Estimated by a model fitted to DFT

diamond-cubic Ge [Fd-3m], Pd on Ge's site next to interstitial H by ML-estimated HSE06 => binding energy E_b (energy released on pairing) for Pd(Ge)⁻ + Hᵢ⁺ → (Pd(Ge)-Hᵢ)⁰ 1.25 eV
β-silicon nitride, nearest-neighbor Cᵢ–Hᵢ pair by ML-HSE06 (remark: shallow levels aren't counted) => transition level ε(3+/2+) measured from the VBM 0.12 eV
magnesia, nearest-neighbor Nb(Mg)–v(O) pair by ML-estimated HSE06 => binding energy E_b (energy released on pairing) for Fermi level at the conduction band minimum 1.08 eV
InGaZnO4 [P2/m], Ga on Zn's site next to W on Zn's site, an ordered alloy by surrogate HSE06 (remark: shallow levels aren't counted) => transition level ε(5+/4+) measured from the VBM 1.25 eV
4H-silicon carbide, nearest-neighbor Beᵢ–Nᵢ pair by estimated HSE06 => binding energy E_b (energy released on pairing) for Fermi level at the valence band maximum 0.42 eV
ZrSiO4 [I41/amd], Sb migration by the interstitial mechanism, zircon-type, charge +5 by surrogate r2SCAN => migration barrier 1.83 eV
β-Ga2O3 [C2/m], Sc on Ga's site next to interstitial Cu by ML-HSE06 (remark: shallow levels aren't counted) => transition level ε(2+/+) measured from the VBM 1.86 eV
silicon, nearest-neighbor As(Si)–Coᵢ pair by ML-predicted HSE06 => binding energy E_b (energy released on pairing) for As(Si)⁺ + Coᵢ⁰ → (As(Si)-Coᵢ)⁺ -0.08 eV